SrCuScSe₂S (Cmcm), F replacing Se (F_Se) by ML-DD-RSH-CAM (remark: further charges may be stable) -> ε(0/+) − E_v 2.0 eV
SiS₂ (P2₁/c), P replacing Si (P_Si) by ML-HSE06 (remark: further charges may be stable) -> ε(0/+) − E_v 2.6 eV
PbO (P4/nmm), F replacing O (F_O) by ML-HSE06 (remark: further charges may be stable) -> ε(0/+) − E_v 1.9 eV
CaMgSi (Pnma), La replacing Ca (La_Ca) by ML-HSE06 (remark: further charges may be stable) -> ε(0/+) − E_v 0.3 eV